Throughout this document, values are a machine-learned model's estimates of what the named functional would produce, not calculations or measurements. Some random noise has been added.

Within the ML-estimated HSE06 approximation, the pair stabilization energy (energy saved by combining two neutral defects into a neutral complex) for Nb substituting for Mo immediately neighbouring Zn on the Mo sublattice in monolayer MoSe2 takes the value about 0.9 eV.
ML-estimated HSE06 puts the defect-pair binding energy (all species neutral, positive for attraction) for one H atom in an interstitial position directly beside the Bi_Si substitutional defect in SiGe, ordered as zinc blende (the real alloy is random) at -0.1 eV.
The ML-estimated HSE06 result for the sequential binding energy (energy with which the preformed neutral cluster holds one further neutral interstitial) of the defect in Si made by adding an interstitial Al atom to a vacant site bordered by one S in substitutional positions is 5.4 eV.
Based on ML-estimated r2SCAN+rVV10, the relaxed adhesion energy (work per area to split the interface, minimized over which surface keeps the impurity) for an overlayer of Zn(0001) on NbB(111) (CrB structure) with B at a coverage of 3/4 ML at the buried interface (remark: this method has passed no lab check, and failed one on pairs that react) is estimated at 1.9 J/m².
For a defect pair in SiGe, ordered as zinc blende (the real alloy is random) with Zn on the Si sublattice next to the V_Ge defect, the ML-estimated HSE06 neutral-state binding energy is 0.7 eV.
Next is a film of Ag(111) on TiSi-ended Mn5Si3-type Ti5Si3(10-11) with F at a coverage of 0.88 ML at the interface (remark: this method has passed no lab check, and failed one on pairs that react), where ML-estimated r2SCAN+rVV10 puts the interfacial work of separation (both surfaces relaxed, impurity retained by the one that binds it more strongly) at 0.25 J/m2.
As for Ca(111) on C-ended tungsten carbide-type WC(0001) with 1.57 ML of B between them (remark: not checked against measurements), the relaxed work of separation (impurity left on the energetically preferred surface) with ML-estimated r2SCAN comes out at 1.8 J/m².
The ML-estimated HSE06 functional places the binding energy of the added interstitial for the W_i defect trapped by a single Mg2V defect in germanium (remark: all defects neutral) at 2.7 eV.
Density functional theory with ML-estimated r2SCAN puts the interface segregation energy (referenced to the dopant inside the semiconductor, negative if the best interface site attracts it) for the Nb interstitial at the boundary between Si(110) and a film of Hf5Ge3 (remark: an idealized interface) at -3.39 eV.
For Ti at an interstitial site at the ZrB12/Si(110) interface (remark: an idealized interface), ML-estimated r2SCAN gives the segregation energy (energy change on moving the dopant from inside the semiconductor to its most stable interface site) as about -2.1 eV.
Estimated binding energy (separated minus paired, all defects neutral) for the Zn interstitial directly beside Si at a site normally held by Al in θ-Al2O3 (ML-estimated HSE06): about -0.7 eV.
For substitutional Hf on the Ge site paired with the O_Ge substitutional defect at nearest-neighbour distance in Ge (Fd-3m), ML-estimated HSE06 gives the pair dissociation energy (energy needed to split the neutral pair into isolated neutral defects) as 3.29 eV.
Density functional theory with ML-estimated r2SCAN puts the dopant segregation energy (best interface site relative to the semiconductor interior, negative if the interface is preferred) for a single Zn atom replacing Si in the interfacial region of YIn3 (relaxed from COD 1539399)/Si(001) (remark: an idealized interface) at about -1.8 eV.
The ML-estimated r2SCAN value of the relaxed separation work for Cu(111) bonded to ilmenite-type ZnTiO3(0001) with 4.5 atoms/nm² of Zr in between (remark: not checked against measurements) is 2.64 J/m².
